formula	symmetry	system	method	remark	result
interface of β-Ga$_{2}$O$_{3}$ with β-(Al$_{0.75}$Ga$_{0.25}$)$_{2}$O$_{3}$ on a ($\bar{2}$01) β-Ga$_{2}$O$_{3}$ substrate	-	-	an ML model of a dielectric-dependent hybrid with spin–orbit coupling	this method failed a lab check	valence band offset (β-Ga$_{2}$O$_{3}$ relative to β-Al$_{1.5}$Ga$_{0.5}$O$_{3}$) 0.4 eV
titanium	P6$_{3}$/mmc, no. 194	dilute solid solution of scandium	ML-r²SCAN	-	enthalpy of dissolution of the solute from its elemental form 0.4 eV
Co$_{5}$SiSb$_{2}$	Pnma, no. 62	-	ML-r²SCAN	-	enthalpy of formation 0.0 eV atom⁻¹
CaTl$_{10}$O$_{16}$	P1, no. 1	(011) face	ML-r²SCAN	-	surface energy σ 0.7 J m⁻²
interface of HgCdS (Hg content 62.5%) with Hg$_{0.5}$Zn$_{0.1875}$Cd$_{0.3125}$Se on a (001) InP substrate	-	-	ML-HSE06 with spin–orbit coupling	this method failed a lab check	valence band offset (Hg$_{0.625}$Cd$_{0.375}$S relative to Hg$_{0.5}$Zn$_{0.1875}$Cd$_{0.3125}$Se) -0.4 eV
Nb$_{3}$Sn/β-Ga$_{2}$O$_{3}$(010) stack	-	-	ML-r²SCAN with HSE06 band edges	this method failed a lab check	barrier height Φ$_{Bn}$ 0.4 eV
GeSi2O6	C2/c	Zn on Ge's site	ML-HSE	further charges may be stable	(0/−1) acceptor level above the valence band 2.0 eV
In0.5625Ga0.4375As/Cd0.5Mg0.5S0.3125Se0.3125Te0.375 on In0.375Ga0.625Sb(001)	-	-	ML-HSE06 with spin–orbit coupling	this method failed a lab check	valence band offset (In$_{0.5625}$Ga$_{0.4375}$As relative to Cd$_{0.5}$Mg$_{0.5}$S$_{0.3125}$Se$_{0.3125}$Te$_{0.375}$) 0.9 eV
amorphous Ge$_{35}$Te$_{43}$Se$_{22}$	-	-	ML-r²SCAN+rVV10	a learned potential made the glass	Young's modulus (Y) 21 GPa
Sb$_{4}$O$_{4}$BrF$_{3}$	P$\bar{1}$, no. 2	$\mathrm{H_{i}}$, at the defect's most favorable μ limit	ML-r²SCAN with HSE06 band edges	further charges may be stable	defect formation energy at mid-gap 1.0 eV
Mg(0001) on a SrO(001) substrate	-	-	ML-r²SCAN+rVV10 with HSE06 band edges	-	barrier height Φ$_{Bn}$ 1.4 eV
monoclinic TaSb$_{2}$(10$\bar{1}$) on a rhombohedral KYS$_{2}$(0001) substrate	-	-	ML-r²SCAN+rVV10 with HSE06 band edges	this method failed a lab check	barrier height Φ$_{Bn}$ 3.0 eV
MnTe2	C2/m	neutral Te vacancy, Te-rich	ML-r²SCAN+rVV10	-	E$_{f}$ 1.0 eV
Li$_{16}$In$_{3}$Te$_{2}$As$_{7}$	F$\bar{4}$3m, no. 216	(111) face	an ML model of the study of adsorption in HSE06 (starting from r²SCAN's structures)	-	DFT-HSE06 adsorption energy of atomic sulfur -0.4 eV
K$_{3}$CuCa$_{2}$F$_{9}$	C2/m, no. 12	-	ML-r²SCAN	-	electron effective mass m* 27 m0
bilayer Ta$_{2}$NiSe$_{6}$	-	-	ML-r²SCAN+rVV10	this method failed a lab check	W$_{sep}$ 0.34 J m⁻²
BeFe$_{4}$Ir$_{2}$	P4$_{2}$/mnm, no. 136	$\mathrm{V_{Fe}}$ migration, path: the easiest	ML-r²SCAN on a learned potential's paths	-	E$_{m}$ 0.9 eV
Zn$_{2}$C$_{8}$O$_{8}$N$_{12}$H$_{20}$BrCl$_{3}$	P1, no. 1	-	ML-HSE06+D3	-	enthalpy of formation -0.6 eV atom⁻¹
O$_{3}$YZn$_{4}$	Amm2, no. 38	(011) face	ML-r²SCAN	-	surface energy σ 0.8 J m⁻²
Y$_{3}$Cu$_{3}$Al	C2/m, no. 12	-	ML-r²SCAN	-	incompressibility 76 GPa
Sr2O(CN2)	R-3m	N vacancy	ML-r²SCAN with HSE06 band edges	further charges may be stable	(+1/0) donor level above the valence band 4.0 eV
interface of InGaAs (In content 56.25%) with Cd$_{0.6875}$Mg$_{0.3125}$S$_{0.75}$Te$_{0.25}$ on a (001) AlP substrate	-	-	ML-HSE06 with spin–orbit coupling	this method failed a lab check	conduction band offset (Cd$_{0.6875}$Mg$_{0.3125}$S$_{0.75}$Te$_{0.25}$ relative to In$_{0.5625}$Ga$_{0.4375}$As) 0.0 eV
Fe$_{3}$Co$_{7}$Te$_{3}$	P6$_{3}$/mmc, no. 194	(0001) face	ML-r²SCAN	-	r²SCAN adsorption energy of NH$_{3}$ -0.3 eV
Yb$_{3}$Pt$_{3}$Ga$_{8}$	Imm2, no. 44	(031) face	ML-r²SCAN	-	surface energy σ 1.2 J m⁻²
KMg$_{2}$P$_{8}$N$_{15}$	C2/c, no. 15	-	ML-r²SCAN	-	enthalpy of formation -0.8 eV atom⁻¹
In0.0625Al0.125Ga0.8125As/AlP on GaAs(001)	-	-	ML-HSE06 with spin–orbit coupling	this method failed a lab check	conduction band offset (AlP relative to In$_{0.0625}$Al$_{0.125}$Ga$_{0.8125}$As) -0.4 eV
Zn0.875Cd0.125S0.625Te0.375/ZnS0.125Se0.875 on GaAs(001)	-	-	ML-HSE06 with spin–orbit coupling	this method failed a lab check	conduction band offset (ZnS$_{0.125}$Se$_{0.875}$ relative to Zn$_{0.875}$Cd$_{0.125}$S$_{0.625}$Te$_{0.375}$) 0.0 eV
benitoite-type BaTiSi$_{3}$O$_{9}$(0001) on top of trigonal CaZn$_{2}$As$_{2}$(0001)	-	-	ML-r²SCAN+rVV10 with HSE06 band edges	-	valence band offset (BaTiSi$_{3}$O$_{9}$ relative to CaZn$_{2}$As$_{2}$) -3.4 eV
GaNi4IrPdPt	P21/m	-	ML-r²SCAN	-	enthalpy of formation -0.1 eV atom⁻¹
AgAl3Sb2Te2	Pm-3	-	ML-HSEsol	-	high-frequency dielectric constant ε$_{∞}$ 9
amorphous Si$_{0.4}$Y$_{0.31}$Al$_{0.29}$O$_{0.85}$N$_{0.567}$	-	-	ML-r²SCAN+rVV10	a learned potential made the glass	E$_{form}$ -2.5 eV atom⁻¹
rhodium metal	-	dilute solid solution of antimony	ML-r²SCAN	-	enthalpy of dissolution of the solute from its elemental form -0.5 eV